Estimated by a model fitted to DFT

P6_3/mmc Co(10-10) on Cmcm NiB(010) by surrogate r2SCAN+rVV10 -> work of separation W_sep 3.53 J m⁻²
Im-3m Na(110) on Pnma Sb2Se3(100) by surrogate r2SCAN+rVV10 (remark: this method failed a lab check: work of separation) -> work of separation W_sep 0.9 J m⁻²
Pnma SrRuO3(010) on Pm-3m KMgF3(100) by surrogate r2SCAN+rVV10 (remark: this method failed a lab check: work of separation) -> work of separation W_sep 1.94 J m⁻²
Pm-3m YAg(110) on P-42_1c Pd4Se(001) by surrogate r2SCAN+rVV10 -> work of separation W_sep 3.87 J m⁻²